ML-r²SCAN predicts that LaRhGe [No. 109] has a reflectivity (633 nm) of 52 %.